crystal & method & remark & estimated Tauc band gap [eV] \\
\hline
silver-selenium glass (42 at.% Ag and 58 at.% Se) & ML-r²SCAN with HSE06's shift & a learned potential made the glass; this method failed a lab check & 0.79 \\